Output of a DFT surrogate for known or invented materials (not first-principles results):

Q: What does ML-DFT-r2SCAN give for a neutral vacancy on the germanium sublattice (V_Ge) in Fe3Ge (P63/mmc, No. 194) (at the Ge-rich extreme)?
A: The defect formation energy without geometry optimisation is 2.3 eV.

Task: estimate the ML-DFT-r2SCAN result for Nb3Mn (P4/mmm, No. 123).
Answer: −Re(ε)/Im(ε) at a wavelength of 633 nm 0.3

Q: What does ML-r2SCAN+rVV10 shifted to the HSE06 gap give for TlCuSc2S4 (I41, No. 80)?
A: The refractive index n (λ = 589 nm) is 3.1.

Q: What does ML-DFT-r2SCAN give for Zn2Si4Ga3 (C2/m)?
A: The absorptive part of the interband relative permittivity at 1 eV is 21.